Estimates, from a fitted model

# ML-estimated θ_D [K]; ML-estimated thermal conductivity [W/(m K)]; ML-estimated incompressibility [GPa]; ML-estimated Young's modulus [gigapascals]
LiPr₀.₂Nd₀.₈O₂, 420 1.7 107 140
RhBiLu, 190 7.3 110 109
Zr2Ni0.47Fe0.53, 240 6.4 103 77
FeW2 (I4/mmm), 370 18 299 324
CdP4Ru, 420 5.0 115 170
Mn₂MgSr₂P₂O₂, 330 2.7 69 116
cubic Fe₀.₁₁Ni₀.₈₉ (Fm-3m, cubic), 460 110 187 224
Ir₃Ni, 380 72 306 417
SrPdBi2, 170 13 58 59
Zr5Si4, 450 17 140 228
TlNi2Pt2, 230 21 172 151
ScAsRh, 290 7.6 139 169
Nd₂Ge₂O₇, 430 2.2 133 148
Dy₃HO₆, 370 2.8 142 149
Mn₃Ge₂H₄S₂O₁₆, 430 2.0 63 81
Mn₂.₇Ni₀.₃In, 300 5.4 90 127
CaAu4Sn2 (I4/mmm), 160 19 88 55
Tb3TiGa5, 310 11 81 136
Eu2Ir2S7, 270 4.3 88 109
Tl₂Pd₀.₂Cr₁.₈O₇, 240 2.5 42.2 51
Ni₄CdLu, 310 28 145 166
O₄Rh₀.₉₆Cr₀.₀₄Sr₂, 410 2.2 145 148
Ga₂Zr₄N, 360 7.0 146 200
GePd₂, 260 28 158 120
RuBi₂, 200 3.9 87 104
Pd₂BeTa, 280 20 204 172
LiAg3Sb4O12, 380 3.0 126 129
Ru₃Ge₇, 380 4.3 158 182
KNi2P2 (I4/mmm), 280 18 45.4 67
La₃Si₄, 340 4.4 76 108
NbHf, 160 18 127 74
ZnNi₂V₂, 410 17 177 186